Calculated results with some random noise added

{"formula": "3C-carborundum", "sg": "F-43m", "case": "interstitial P diffusion, charge state +1, unpaired electrons: 2", "xc": "approximate r²SCAN", "remark": "If the spin changes on the way, to 0 unpaired electrons, the barrier in HSE06 could be as low as 2.20 eV", "migration barrier (in all three dimensions) [eV]": 2.31}
{"formula": "bixbyite indium sesquioxide", "sg": "Ia-3", "case": "F–vacancy pair moving on the O sublattice, charge state +1", "xc": "approximate r²SCAN", "remark": "r2SCAN's barrier changed by -0.48 eV from the smaller supercell to the larger, so it may not be converged in the cell's size; The final single points moved r2SCAN's barrier by +0.17 eV, so it depends on the k-points, or on which electronic state a run finds; At the lowest form or the saddle a carrier is only weakly bound, and spreads over much of the supercell", "migration barrier (in all three dimensions) [eV]": 1.24}
{"formula": "bixbyite scandium(III) oxide", "sg": "Ia-3", "case": "interstitial W diffusion, charge state +2, unpaired electrons: 2", "xc": "approximate r²SCAN", "migration barrier (in all three dimensions) [eV]": 2.77}